Estimates, from a fitted model

For each compound: ML-estimated incompressibility [GPa]; ML-estimated Debye temperature Θ_D [kelvin]; ML-estimated melting point [K]; ML-estimated highest optical phonon frequency [cm^-1]
ZnTe2: 47.3, 210, 984, 192
CrOI: 30.2, 240, 1373, 593
P63/mmc ZrTiCo: 124, 310, 1404, 269
Y0.992La0.008As0.99P0.01O4: 142, 490, 1898, 890
ScAgTe2: 46.8, 180, 1322, 212
Nb0.8Zr0.2B1.97: 272, 860, 3268, 820
Ni4Sb10.5Sn1.5: 86, 240, 934, 224
MnSiSe2O5: 57, 350, 1020, 898
Ir0.72Ru0.28: 336, 450, 2467, 211
K2S4Ru: 19.2, 200, 855, 479
Na6Si4B2P2O17: 68, 560, 1274, 1268
HgCo2O4: 194, 340, 1550, 684
Be4Ge2O7(OH)2: 78, 630, 1367, 2134
K3SrBiP4O14: 44.1, 350, 1173, 1114
Ni2Mo3O0.5N0.5: 310, 480, 1745, 562
Na0.968Ca0.03Al0.97Mg0.032Si2O6: 136, 770, 1656, 1114
KEuO2: 81, 340, 1907, 450
CuBiO2Br0.05I0.95: 49.9, 190, 1029, 565
Ge2N2S: 71, 440, 1409, 813
KCo2GeSbO6: 58, 330, 1327, 820
RbSe: 16.3, 150, 883, 221
Mo5SiC2: 285, 500, 2395, 668
CuMg2S3: 73, 370, 1412, 375
GdPd2.1Ni0.9B0.44: 142, 260, 1483, 396